# Values estimated by a neural network for possibly hypothetical materials

Formula, Space group, Case, Theory, Remark, Result
AgFrLa2S4, "Cmcm, no. 63", strontium on the silver site, "an ML model of the study of a defect (r2SCAN, against HSE06's band edges)", further charges may be stable, "formation energy of the defect with the Fermi level at mid-gap, under growth conditions that favour it 1.8 eV"
BiCa2O6Sc, "P2_1/c, no. 14", -, ML-r2SCAN+rVV10, -, modulus of elasticity in shear 82 GPa
Zn2TiO4, P4122, "(110) surface, from the bulk band edges", ML-HSE, -, E_vac − E_VBM 7.2 eV
"melt-quenched amorphous Pb–Nb–Ga (77 at.% Pb, 15 at.% Nb and 8 at.% Ga)", -, -, ML-r2SCAN+rVV10, a learned potential made the glass, Young's modulus 34 GPa
Ag(001) on Sn-ended SrSnO3(010) (orthorhombic perovskite structure), -, -, ML-r2SCAN+rVV10 with HSE06 band edges, -, n-type barrier height 1.0 eV
Ta3B4 on AlGaSb2(001), -, -, ML-r²SCAN, -, interface energy E_int 1.5 J m-2
Mo2N6W, "P1, no. 1", -, ML-r²SCAN, -, estimated band gap 0.2 eV
NdSF (001) [P4/nmm]/Rb2PbCl6 (111) [Fm-3m], -, -, ML-r2SCAN+rVV10 with HSE06 band edges, 4f levels left out, band offset VBM(NdSF) − VBM(Rb2PbCl6) 1.3 eV
ZnCdSe (37.5% Zn)/InP heterostructure grown on Zn0.875Mg0.125Se(110), -, -, ML-HSE06 + spin-orbit coupling, this method failed a lab check, band offset CBM(InP) − CBM(Zn0.375Cd0.625Se) 0.2 eV
BBiS4Sr, "C2/m, no. 12", "(001) surface, from the bulk band edges", ML-HSE, -, E_vac − E_VBM 6.2 eV
InSiTe3, P-31m, -, ML-r2SCAN+rVV10, -, bulk modulus B 27 GPa
MgB2 (10-11) [P6/mmm]/Ba3As14 (010) [P2_1/c] interface, -, -, ML-r2SCAN+rVV10, this method failed a lab check, work of separation 1.2 J m-2